Machine-learning estimates for known or invented materials (not calculations)

ML-r²SCAN predicts that crystalline MoNbN2 in contact with amorphous ZrO2 (remark: a learned potential made the glass) has a work per unit area to separate the interface without relaxation of 2.32 J/m2.